Estimates for ideal, clean interfaces

When hexagonal YGa₂ (112̄0) covered by cubic VRh₃ (110) is calculated with ML-predicted r²SCAN+rVV10, the work of separation is 3.61 J/m².
We ran ML-predicted r²SCAN+rVV10 on cubic LiZnN (110) covered by cubic BAs (110) and found that its work of separation is 2.64 J/m².